Surrogate-model predictions for real and hypothetical materials (not simulated directly)

CaP2S4 (space group R-3m), (10-11) surface by an ML model of the study of adsorption in HSE06+D4 (starting from r2SCAN's structures) -> adsorption energy of nitrogen from HSE06 with the D4 dispersion correction 1.4 eV
cubic NaY9Re12As2O45 (space group I23), (3 0 1) face by ML-DFT-r2SCAN -> energy of adsorption of OH (r²SCAN meta-GGA) -1.4 eV
orthorhombic strontium cobaltate (SrCoO3) (space group Cmcm), (1 1 0) face by ML-RPBE -> CO adsorption energy (RPBE) -0.6 eV
triclinic Li2Be3Ag4SnHg2Te12 (space group P1), (0 1 0) face by an ML model of the study of adsorption in HSE06+D4 (starting from r2SCAN's structures) -> adsorption energy of hydrogen from HSE06 with the D4 dispersion correction 0.0 eV